Surrogate-model predictions for materials that may not exist (not calculations):

compound, method, interface energy per unit area [J/m^2]
CoZn13 on GaN(10-10), ML-r2SCAN meta-GGA, 1.33
V3B2/β-Ga2O3(100), ML-r2SCAN meta-GGA, 0.13
LaOs2 on 3C-SiC(001), ML-r2SCAN meta-GGA, 1.14
V3Pt on In2AsP(001), ML-r2SCAN meta-GGA, 0.68
Zr/diamond(111), ML-r2SCAN meta-GGA, 1.65
HfC/c-BN(110), ML-r2SCAN meta-GGA, 3.66
Zr3In on CdS(10-10), ML-r2SCAN meta-GGA, -0.99
PtGa2 on α-Ga2O3(0001), ML-r2SCAN meta-GGA, 1.28
ScPd2Ga/InGaAs2(110), ML-r2SCAN meta-GGA, 0.42
MoIr3/α-Ga2O3(0001), ML-r2SCAN meta-GGA, 2.46
Pd2Ga on GaSb(001), ML-r2SCAN meta-GGA, 0.57
Ni2Si/ZnS(110), ML-r2SCAN meta-GGA, 1.66